ML estimates for possibly hypothetical materials (not calculations):

* orthorhombic Na₂TiO₃ (#71): ML-HSE06 high-frequency dielectric constant 3.41
* trigonal Tl₄WTeO₁₂ (#150): ML-HSE06 predicted band gap 1.68 eV
* NaNbₓSb₁₋ₓO₃ (x = 0.25)/silver niobate interface (substrate: LaAl₀.₂₅Sc₀.₇₅O₃(001)): an ML model of a dielectric-dependent hybrid + spin-orbit coupling (remark: this method failed a lab check) ΔE_c (AgNbO₃ relative to NaNb₀.₂₅Sb₀.₇₅O₃) -0.23 eV
* Ti2CrCoFe2Ga2 (P-4m2): ML-r²SCAN Drude plasma energy ħΩ_p 2.26 eV
* amorphous Al46W23Zr20Si11 oxide: ML-r2SCAN+rVV10 (remark: a learned potential made the glass) elastic modulus 88 GPa
* a-Si₀.₅₉Al₀.₂₈La₀.₁₃O₀.₅₈₄N₀.₈₀₇: ML-r2SCAN with HSE06's shift (remark: a learned potential made the glass; this method failed a lab check) predicted optical gap E_opt from Tauc extrapolation 4.70 eV
* orthorhombic AlFe₂VO₆ (#18): ML-r2SCAN+U (remark: without LO-TO splitting) highest phonon wavenumber at q = 0 (without LO–TO splitting) 765 cm⁻¹
* rhombohedral LaBePO (#166): ML-r²SCAN elastic shear modulus 65 GPa
* InₓGa₁₋ₓP (x = 0.6875)/InₓGa₁₋ₓAs (x = 0.9375) interface (substrate: ZnTe(001)): ML-HSE06 + spin-orbit coupling (remark: this method failed a lab check) ΔE_v (In₀.₆₈₇₅Ga₀.₃₁₂₅P relative to In₀.₉₃₇₅Ga₀.₀₆₂₅As) -0.18 eV
* AuCr2HS4 (P-6m2): ML-HSE06+D3 predicted band gap 2.25 eV
* amorphous 60.3B₂O₃-23.1SiO₂-11.6HfO₂-5Y₂O₃ (mol%): ML-r2SCAN+rVV10 (remark: a learned potential made the glass) density 2.73 g/cc
* hexagonal Ba₂LaAg₆ (#191): ML-r2SCAN+rVV10 elastic shear modulus 14.7 GPa
* monoclinic K₂Mg₂TeO₆ (#12), (100) face, from the bulk band edges: ML-r²SCAN ionization potential 3.22 eV
* amorphous Ge0.6Ta0.4O1.38N0.35 on GaN: ML-r2SCAN with hybrid band edges (remark: a learned potential made the glass; this method failed a lab check) ΔE_c (Ge₀.₆Ta₀.₄O₁.₃₈N₀.₃₅ relative to GaN) 1.06 eV
* orthorhombic Li₄V₂O₇ (#19): ML-r2SCAN+U α_V/3 at 300 K 17.9 ×10⁻⁶ K⁻¹
* amorphous Zr₀.₈Ta₀.₂O₂.₁/4H-SiC: ML-r2SCAN with hybrid band edges (remark: a learned potential made the glass; this method failed a lab check) ΔE_c (Zr₀.₈Ta₀.₂O₂.₁ relative to 4H-SiC) 0.30 eV
* BaCa5Te6 (C2/m), La on Ca's site: ML-r2SCAN+rVV10 with HSE06 band edges (remark: further charges may be stable) (+/0) thermodynamic transition level above the valence band edge 2.22 eV
* Ca2YV3PtO7 (P3m1): ML-HSE06 predicted band gap 1.23 eV
* vanadium nitride (100) contact to molybdenum disulfide monolayer: ML-r2SCAN+rVV10 with HSE06 band edges (remark: this method failed a lab check) Schottky barrier height for electrons 0.22 eV
* trigonal Zn₈Te₂Se₅S (#156): ML-r²SCAN effective mass of holes 0.58 mₑ
* Zn3Ga7Zr3N13 (P63): ML-r²SCAN ion-clamped dielectric constant (r²SCAN) 6.35
* wolframite-structured magnesium tungstate (010) covered by potassium (110): ML-r2SCAN+rVV10 with HSE06 band edges Schottky barrier height for electrons 0.22 eV
* AuPb3 on ZnTe(110): ML-r2SCAN with HSE06 band edges (remark: this method failed a lab check) Schottky barrier height for electrons 1.24 eV
* monoclinic NiCu₅ (#12), (31-1) face: ML-RPBE ΔE_N (RPBE) 0.80 eV